Predictions of a model fitted to DFT for known or invented materials.

formula  space group  method  direct optical absorption onset E_onset at 10 μm⁻¹ [eV]
Na2MgHfSe4  No. 10  ML-r²SCAN shifted to the HSE06 gap  2.80
La2Si5O13  No. 12  ML-r²SCAN shifted to the HSE06 gap  7.46
BH23C10N4  No. 41  ML-r²SCAN+rVV10 shifted to the HSE06 gap  6.67
Mn2ZrS4  No. 91  ML-r²SCAN shifted to the HSE06 gap  2.60
(NH4)2Y2Er2P4O16(OH)2  No. 2  ML-r²SCAN shifted to the HSE06 gap  8.18
Na5TlO4  No. 137  ML-r²SCAN shifted to the HSE06 gap  3.19
NaSrP  No. 187  ML-r²SCAN shifted to the HSE06 gap  2.56
TlBe4Sb3O12  R3  ML-r²SCAN shifted to the HSE06 gap  4.90